Values estimated by a neural network for possibly hypothetical materials (not simulated directly)

| compound | symmetry | method | remark | result |
|---|---|---|---|---|
| TlBi2Se4 | R-3m | ML-r2SCAN+rVV10 | - | predicted VBM–CBM gap 0.00 eV |
| a-Ge3Se59Te38 | - | ML-r2SCAN with HSE06's shift | a learned potential made the glass; this method failed a lab check | predicted optical band gap (Tauc) 0.83 eV |
| amorphous Al39S38P23 | - | ML-r2SCAN+rVV10 | a learned potential made the glass | ΔEf -0.84 eV/atom |
| YZnGa2P3O13 | Fd-3m | ML-HSE06 with spin-orbit coupling where it matters, over all directions | - | electron effective mass m* 0.44 m_0 |